Machine-learning estimates, not calculations

compound  theory  remark  ideal work of separation [J/m^2]
P63/m Nb3Te4(10-10) on C2221 Y3TaO7(100)  ML-estimated r2SCAN+rVV10  this method failed a lab check: work of separation  1.3